* Y6Zr5In5Se4 (R3m): ML-r²SCAN (remark: without LO-TO splitting) top optical phonon 247 cm-1
* amorphous Er0.5Si0.5O1.27N0.32 on GaN: ML-r2SCAN with hybrid band edges (remark: a learned potential made the glass; this method failed a lab check; 4f levels left out) electron barrier 2.4 eV
* Zr3Pd2AuGa3 (P-6): ML-r²SCAN plasma frequency 2.2 eV
* BaSn0.25Ti0.75O3/K0.5Na0.5TaO3 heterojunction on Ba0.5Pb0.5Sn0.5Ti0.5O3(001): an ML model of a dielectric-dependent hybrid+SOC (remark: this method failed a lab check) electron barrier from the first layer into the second 0.3 eV
* amorphous silicon titanium oxynitride (Si0.79Ti0.21O1.217N0.522): ML-r2SCAN with HSE06's shift (remark: a learned potential made the glass; this method failed a lab check) estimated Tauc gap 3.7 eV
* ZnY/SiO2 interface: ML-r²SCAN (remark: a learned potential made the glass; this method failed a lab check) effective work function 3.3 eV
* In2Ge3Te3Se14 (I4mm): ML-r2SCAN+rVV10 (remark: without LO-TO splitting) top optical phonon 294 cm-1
* RbZrAsSe (R3m), temperature: 300: ML-r²SCAN mean lattice thermal conductivity with one isotope of each element at 300 K by the Boltzmann equation in r2SCAN 3 W/(m K)